Crystal, Space group, Functional, Heat of formation [eV per atom]
AuPd₂Ni₄, R-3m, ML-DFT-PBEsol, 0.06
TiMgTl₂As₄, P2₁/c, ML-DFT-r2SCAN, -0.33